Within ML-r2SCAN, orthorhombic Ga5Cu6Ca3 in Immm is found to have a solar-weighted absorptance of an optically thick sample of 31.8 %.
La2Ni3PtAs4 in P-4m2 was studied in ML-r2SCAN, where its solar-weighted absorptance of an optically thick sample equals 45.9 %.
Within ML-r2SCAN, trigonal Ga3CuHf2 in P3m1 is found to have a solar-weighted absorptance of an optically thick sample of 47.4 %.
orthorhombic RhIrZn in Imm2 was studied in ML-r2SCAN, where its solar-weighted absorptance of an optically thick sample equals 31.1 %.
hexagonal AlTa2TiC2 in P6_3/mmc was studied in ML-r2SCAN, where its solar-weighted absorptance of an optically thick sample equals 48.0 %.
Within ML-r2SCAN, CaZrNi2 in P21/m is found to have a solar-weighted absorptance of an optically thick sample of 42.6 %.
Within ML-r2SCAN, SrPdNi4 in Pmma is found to have a solar-weighted absorptance of an optically thick sample of 37.7 %.
orthorhombic Ir6Fe6YSr2 in Pmmn was studied in ML-r2SCAN, where its solar-weighted absorptance of an optically thick sample equals 42.9 %.
Within ML-r²SCAN+rVV10, tetragonal LaBaP in P4/nmm is found to have a solar-weighted absorptance of an optically thick sample of 62.8 %.
cubic Rh3Pt3Ni3MnHf2 in F-43m was studied in ML-r2SCAN, where its solar-weighted absorptance of an optically thick sample equals 40.5 %.
Within ML-r2SCAN, Hf4FeS in C2/m is found to have a solar-weighted absorptance of an optically thick sample of 45.2 %.
Within ML-r²SCAN+rVV10, Rb2HgBr in Cmcm is found to have a solar-weighted absorptance of an optically thick sample of 67.1 %.
orthorhombic Au9PdZn9Zr12Sr3 in Cmcm was studied in ML-r2SCAN, where its solar-weighted absorptance of an optically thick sample equals 41.2 %.
Pd2PoSe2 in C2/m was studied in ML-r2SCAN, where its solar-weighted absorptance of an optically thick sample equals 39.1 %.
Within ML-r2SCAN, La2Ni2V3 in C2/m is found to have a solar-weighted absorptance of an optically thick sample of 38.7 %.
trigonal Be2Mg2SiGe in P3m1 was studied in ML-r2SCAN, where its solar-weighted absorptance of an optically thick sample equals 51.6 %.
Pd15PtSn4 in P4/mmm was studied in ML-r2SCAN, where its solar-weighted absorptance of an optically thick sample equals 34.5 %.
orthorhombic Sc5Ge2Sb2 in Cmce was studied in ML-r2SCAN, where its solar-weighted absorptance of an optically thick sample equals 53.9 %.
orthorhombic LuAgTe2O8 in Cmmm was studied in ML-r2SCAN, where its solar-weighted absorptance of an optically thick sample equals 83.5 %.
Within ML-r2SCAN, Mn2Mo3As in R-3m is found to have a solar-weighted absorptance of an optically thick sample of 38.0 %.
Within ML-r2SCAN, Y10Al3Te3 in P-62m is found to have a solar-weighted absorptance of an optically thick sample of 49.7 %.
orthorhombic Mg5Ru2Cr4 in Pmm2 was studied in ML-r2SCAN, where its solar-weighted absorptance of an optically thick sample equals 44.4 %.
Within ML-r2SCAN, tetragonal FeYSb3 in I4mm is found to have a solar-weighted absorptance of an optically thick sample of 41.9 %.
cubic Al2Pt3Se2 in I2_13 was studied in ML-r2SCAN, where its solar-weighted absorptance of an optically thick sample equals 50.4 %.